# Output of a DFT surrogate for known or invented materials (not simulated directly)

formula, symmetry, method, hole mass [m_e]
Co2(PO4)F, P-1, ML-r2SCAN+U, 11
Li3YMn3O3(AsO4)3, P6_3/m, ML-r2SCAN+U, 5